| Compound | Theory | Remark | Predicted Tauc gap [eV] |
|---|---|---|---|
| a-Hf19.6Si18O36.8N25.6 | ML-r2SCAN with HSE06's shift | a learned potential made the glass; this method failed a lab check | 3.96 |
| amorphous bismuth-strontium-silicon-selenium (28 at.% Bi, 6 at.% Sr, 54 at.% Si and 12 at.% Se) | ML-r2SCAN with HSE06's shift | a learned potential made the glass; this method failed a lab check | 0.93 |
| amorphous In32Sb20Te28Se20 | ML-r2SCAN with HSE06's shift | a learned potential made the glass; this method failed a lab check | 0.58 |
| a-Zr-Zn-O (cation ratio Zr:Zn = 67:33) | ML-r2SCAN with HSE06's shift | a learned potential made the glass; this method failed a lab check | 4.96 |
| amorphous Si52Li21La20Ir7 oxide | ML-r2SCAN with HSE06's shift | a learned potential made the glass; this method failed a lab check | 5.41 |
| amorphous indium-germanium-antimony-selenium (14 at.% In, 34 at.% Ge, 14 at.% Sb and 38 at.% Se) | ML-r2SCAN with HSE06's shift | a learned potential made the glass; this method failed a lab check | 0.44 |
| amorphous Bi57Sn35Al8 oxide | ML-r2SCAN with HSE06's shift | a learned potential made the glass; this method failed a lab check | 3.25 |
| amorphous Si66Fe22La6P6 oxide | ML-r2SCAN with HSE06's shift | a learned potential made the glass; this method failed a lab check | 4.96 |
| a-Hf-Ta-O (cation ratio Hf:Ta = 70:30) | ML-r2SCAN with HSE06's shift | a learned potential made the glass; this method failed a lab check | 4.93 |
| amorphous germanium-tellurium-selenium (28 at.% Ge, 12 at.% Te and 60 at.% Se) | ML-r2SCAN with HSE06's shift | a learned potential made the glass; this method failed a lab check | 1.41 |
| amorphous gallium-arsenic-antimony-sulfur (22 at.% Ga, 41 at.% As, 15 at.% Sb and 22 at.% S) | ML-r2SCAN with HSE06's shift | a learned potential made the glass; this method failed a lab check | 0.74 |
| a-Ge-In-Zn-O (cation ratio Ge:In:Zn = 47:30:23) | ML-r2SCAN with HSE06's shift | a learned potential made the glass; this method failed a lab check | 2.92 |
| amorphous antimony-selenium-sulfur (17 at.% Sb, 30 at.% Se and 53 at.% S) | ML-r2SCAN with HSE06's shift | a learned potential made the glass; this method failed a lab check | 1.55 |
| a-Al-Si-Zr-O (cation ratio Al:Si:Zr = 53:27:20) | ML-r2SCAN with HSE06's shift | a learned potential made the glass; this method failed a lab check | 5.64 |
| a-B-Ta-O (cation ratio B:Ta = 56:44) | ML-r2SCAN with HSE06's shift | a learned potential made the glass; this method failed a lab check | 5.00 |
| a-B-Si-Ca-O (cation ratio B:Si:Ca = 57:23:20) | ML-r2SCAN with HSE06's shift | a learned potential made the glass; this method failed a lab check | 7.09 |
| a-Al-B-Ca-O (cation ratio Al:B:Ca = 69:17:14) | ML-r2SCAN with HSE06's shift | a learned potential made the glass; this method failed a lab check | 5.91 |
| a-B-Hf-Nb-Zr-O (cation ratio B:Hf:Nb:Zr = 34:24:21:21) | ML-r2SCAN with HSE06's shift | a learned potential made the glass; this method failed a lab check | 4.51 |
| amorphous germanium-antimony-tellurium (17 at.% Ge, 10 at.% Sb and 73 at.% Te) | ML-r2SCAN with HSE06's shift | a learned potential made the glass; this method failed a lab check | 0.56 |
| amorphous gallium-selenium (47 at.% Ga and 53 at.% Se) | ML-r2SCAN with HSE06's shift | a learned potential made the glass; this method failed a lab check | 1.68 |
| a-Ga3Si2 | ML-r2SCAN with HSE06's shift | a learned potential made the glass; this method failed a lab check | 1.13 |
| tin-phosphorus metallic glass (93 at.% Sn and 7 at.% P) | ML-r2SCAN with HSE06's shift | a learned potential made the glass; this method failed a lab check | 0.38 |
| amorphous Sn40Si36In16Au8 oxide | ML-r2SCAN with HSE06's shift | a learned potential made the glass; this method failed a lab check | 3.14 |
| a-Ti-Ta-Sc-Zr-O (cation ratio Ti:Ta:Sc:Zr = 60:26:10:4) | ML-r2SCAN with HSE06's shift | a learned potential made the glass; this method failed a lab check | 4.18 |